Estimated by a model fitted to DFT

| Compound | Theory | Remark | Result |
|---|---|---|---|
| orthorhombic Ir3Si4(100) on an orthorhombic Fe3Al2Si4(001) substrate | ML-predicted r²SCAN+rVV10 | - | work of separation (WoS) 4.17 J/m^2 |
| F-43m ZnTe(110) on P42/mnm MgH2(100) | ML-predicted r²SCAN+rVV10 | - | work of separation (WoS) 0.57 J/m^2 |
| kagome CoSn(10-10) on a trigonal TiSe2(0001) substrate | ML-predicted r²SCAN+rVV10 | - | work of separation (WoS) 1.05 J/m^2 |
| cubic YPd3(110) on a tetragonal BaTiO3(210) substrate | ML-predicted r²SCAN+rVV10 | this method failed a lab check: work of separation | work of separation (WoS) 1.78 J/m^2 |
| β′-NbRu(101) on a hexagonal Ti(10-10) substrate | ML-predicted r²SCAN+rVV10 | - | work of separation (WoS) 5.12 J/m^2 |
| Cmcm YGe3(001) on R-3m RbSmS2(0001) | ML-predicted r²SCAN+rVV10 | this method failed a lab check: work of separation | work of separation (WoS) 0.29 J/m^2 |
| hexagonal TaSi2(10-10) on a cubic LaMg(110) substrate | ML-predicted r²SCAN+rVV10 | - | work of separation (WoS) 2.95 J/m^2 |
| orthorhombic SiSe2(100) on an orthorhombic SrZnO2(001) substrate | ML-predicted r²SCAN+rVV10 | - | work of separation (WoS) 0.26 J/m^2 |
| rock-salt InTe(100) on a body-centered tetragonal In(101) substrate | ML-predicted r²SCAN+rVV10 | - | work of separation (WoS) 0.69 J/m^2 |
| cubic SrHg(100) on an orthorhombic Sr3P4(100) substrate | ML-predicted r²SCAN+rVV10 | this method failed a lab check: work of separation | work of separation (WoS) 1.59 J/m^2 |
| I4/mmm ZrH2(101) on Pnma PtGe(011) | ML-predicted r²SCAN+rVV10 | - | work of separation (WoS) 2.25 J/m^2 |
| Pb(111)/TiSi-terminated Ti5Si3(10−11) (Mn5Si3 type) interface | ML-predicted r²SCAN+rVV10 | this method has passed no lab check, and failed one on pairs that react | interfacial cleavage energy 1.68 J/m^2 |
| orthorhombic Mo2C(101) on a rhombohedral KSmS2(0001) substrate | ML-predicted r²SCAN+rVV10 | this method failed a lab check: work of separation | work of separation (WoS) 0.83 J/m^2 |
| Fd-3m Pd13Te3(100) on Fd-3m Ge(100) | ML-predicted r²SCAN+rVV10 | this method failed a lab check: work of separation | work of separation (WoS) 2.59 J/m^2 |
| Fe(110)/Zr-terminated Zr2SnC(0001) (211 MAX type) interface | ML-predicted r²SCAN+rVV10 | this method has passed no lab check, and failed one on pairs that react | interfacial cleavage energy 4.4 J/m^2 |
| P63/mmc V2AlC(0001) on C2/c Ta6S(001) | ML-predicted r²SCAN+rVV10 | - | work of separation (WoS) 4.43 J/m^2 |
| tetragonal Nb3Si(110) on a cubic MgPd(110) substrate | ML-predicted r²SCAN+rVV10 | - | work of separation (WoS) 3.16 J/m^2 |
| orthorhombic CrB(111) on a tetragonal Cu2HgGeS4(110) substrate | ML-predicted r²SCAN+rVV10 | this method failed a lab check: work of separation | work of separation (WoS) 1.79 J/m^2 |
| α-Al(110) on a face-centered cubic Ag(100) substrate | ML-predicted r²SCAN+rVV10 | - | work of separation (WoS) 1.78 J/m^2 |
| Fm-3m AcH2(110) on F-43m CuCl(110) | ML-predicted r²SCAN+rVV10 | this method failed a lab check: work of separation | work of separation (WoS) 1.01 J/m^2 |
| Pm-3m HoRh(100) on P2/c MgWO4(010) | ML-predicted r²SCAN+rVV10 | this method failed a lab check: work of separation | work of separation (WoS) 1.94 J/m^2 |
| α-Al(100) on a cubic LaPt2(111) substrate | ML-predicted r²SCAN+rVV10 | - | work of separation (WoS) 2.86 J/m^2 |
| I41/a BaMoO4(001) on Cmcm InVO4(011) | ML-predicted r²SCAN+rVV10 | - | work of separation (WoS) 0.95 J/m^2 |
| Au(111)/Ta3N5(110) (pseudobrookite type) interface | ML-predicted r²SCAN+rVV10 | this method failed its lab check | interfacial cleavage energy 0.97 J/m^2 |
| Al(111) on Mo2N(001) (anti-anatase structure) | ML-predicted r²SCAN+rVV10 | this method has passed no lab check, and failed one on pairs that react | interfacial cleavage energy 2.92 J/m^2 |
| α-MoGe2(001) on a hexagonal GaN(10-10) substrate | ML-predicted r²SCAN+rVV10 | this method failed a lab check: work of separation | work of separation (WoS) 2.1 J/m^2 |
| B2 HoRh(110) on a tetragonal TaAs(103) substrate | ML-predicted r²SCAN+rVV10 | - | work of separation (WoS) 2.59 J/m^2 |
| α-Th(111) on a monoclinic TiS3(001) substrate | ML-predicted r²SCAN+rVV10 | this method failed a lab check: work of separation | work of separation (WoS) 2.28 J/m^2 |
| NaTl-type LiGa(111) on a cubic CuCl(110) substrate | ML-predicted r²SCAN+rVV10 | this method failed a lab check: work of separation | work of separation (WoS) 0.92 J/m^2 |
| Cu(001)/Mo-terminated Mo3Si(001) (A15 type) interface | ML-predicted r²SCAN+rVV10 | this method has passed no lab check, and failed one on pairs that react | interfacial cleavage energy 3.66 J/m^2 |
| tetragonal KN3(112) on a rock-salt LiF(100) substrate | ML-predicted r²SCAN+rVV10 | - | work of separation (WoS) 0.39 J/m^2 |
| tetragonal Ta4N5(100) on a monoclinic TaAs2(20-1) substrate | ML-predicted r²SCAN+rVV10 | - | work of separation (WoS) 2.11 J/m^2 |